Surrogate-model predictions

ML-r²SCAN+rVV10 predicts that I4/mmm NbGa3(101) on Fm-3m HfC(100) has a work of separation of 2.19 J/m². ML-r²SCAN+rVV10 predicts that I4/mcm Ir3Si(110) on P-62m Pd2Ge(10-10) has a work of separation of 3.9 J/m². ML-r²SCAN+rVV10 predicts that the hexagonal Ti(0001)/hexagonal YCo₅(0001) interface has a work of separation of 5.66 J/m². ML-r²SCAN+rVV10 predicts that I4/mmm Ca4P2O(001) on P42/mnm TiO2(100) has a work of separation of 0.97 J/m².